Properties predicted by machine learning (not calculations):

ML-r2SCAN+rVV10 run on TlOI homobilayer (remark: this method failed a lab check) finished: work of adhesion = 0.249 J m-2
ML-r2SCAN+rVV10 run on LuOCl homobilayer (remark: this method failed a lab check) finished: work of adhesion = 0.295 J m-2
ML-r2SCAN+rVV10 run on TaFeTe3 homobilayer (remark: this method failed a lab check) finished: work of adhesion = 0.334 J m-2
ML-r2SCAN+rVV10 run on RuOI2 homobilayer (remark: this method failed a lab check) finished: work of adhesion = 0.290 J m-2
ML-r2SCAN+rVV10 run on V2PdSe6 homobilayer (remark: this method failed a lab check) finished: work of adhesion = 0.378 J m-2
ML-r2SCAN+rVV10 run on GeAsS3 homobilayer (remark: this method failed a lab check) finished: work of adhesion = 0.270 J m-2
ML-r2SCAN+rVV10 run on NaBr(H2O)2 homobilayer (remark: this method failed a lab check) finished: work of adhesion = 0.389 J m-2
ML-r2SCAN+rVV10 run on YBiTe3 homobilayer (remark: this method failed a lab check) finished: work of adhesion = 0.272 J m-2
ML-r2SCAN+rVV10 run on AgH homobilayer (remark: this method failed a lab check) finished: work of adhesion = 0.421 J m-2
ML-r2SCAN+rVV10 run on ZrTe homobilayer (remark: this method failed a lab check) finished: work of adhesion = 0.493 J m-2
ML-r2SCAN+rVV10 run on LaBr2 homobilayer (remark: this method failed a lab check) finished: work of adhesion = 0.201 J m-2
ML-r2SCAN+rVV10 run on 2L black P (remark: this method failed a lab check) finished: work of adhesion = 0.374 J m-2
ML-r2SCAN+rVV10 run on Bi3Te4 homobilayer (remark: this method failed a lab check) finished: work of adhesion = 0.332 J m-2
ML-r2SCAN+rVV10 run on TaIrTe4 homobilayer (remark: this method failed a lab check) finished: work of adhesion = 0.353 J m-2
ML-r2SCAN+rVV10 run on BaAsSe3 homobilayer (remark: this method failed a lab check) finished: work of adhesion = 0.283 J m-2
ML-r2SCAN+rVV10 run on CrBr3 homobilayer (remark: this method failed a lab check) finished: work of adhesion = 0.202 J m-2
ML-r2SCAN+rVV10 run on bilayer CdAsSe3 (remark: this method failed a lab check) finished: work of adhesion = 0.266 J m-2
ML-r2SCAN+rVV10 run on Ta2Pd3Te5 homobilayer (remark: this method failed a lab check) finished: work of adhesion = 0.355 J m-2
ML-r2SCAN+rVV10 run on SrPTe3 homobilayer (remark: this method failed a lab check) finished: work of adhesion = 0.272 J m-2
ML-r2SCAN+rVV10 run on SbI3 homobilayer (remark: this method failed a lab check) finished: work of adhesion = 0.192 J m-2
ML-r2SCAN+rVV10 run on TaPt2Te2 homobilayer (remark: this method failed a lab check) finished: work of adhesion = 0.386 J m-2
ML-r2SCAN+rVV10 run on bilayer AgBr2I (remark: this method failed a lab check) finished: work of adhesion = 0.245 J m-2
ML-r2SCAN+rVV10 run on Na2Pt(OH)6 homobilayer (remark: this method failed a lab check) finished: work of adhesion = 0.620 J m-2
ML-r2SCAN+rVV10 run on MgAl2Te4 homobilayer (remark: this method failed a lab check) finished: work of adhesion = 0.226 J m-2
ML-r2SCAN+rVV10 run on CuC2NH2I homobilayer (remark: this method failed a lab check) finished: work of adhesion = 0.254 J m-2
ML-r2SCAN+rVV10 run on MnAgP2S6 homobilayer (remark: this method failed a lab check) finished: work of adhesion = 0.249 J m-2
ML-r2SCAN+rVV10 run on Os2PS2 homobilayer (remark: this method failed a lab check) finished: work of adhesion = 0.457 J m-2
ML-r2SCAN+rVV10 run on CuTe2I homobilayer (remark: this method failed a lab check) finished: work of adhesion = 0.301 J m-2
ML-r2SCAN+rVV10 run on YOCl homobilayer (remark: this method failed a lab check) finished: work of adhesion = 0.266 J m-2
ML-r2SCAN+rVV10 run on VSiTe3 homobilayer (remark: this method failed a lab check) finished: work of adhesion = 0.290 J m-2
ML-r2SCAN+rVV10 run on PtTeSe homobilayer (remark: this method failed a lab check) finished: work of adhesion = 0.387 J m-2
ML-r2SCAN+rVV10 run on SbAsO4 homobilayer (remark: this method failed a lab check) finished: work of adhesion = 0.436 J m-2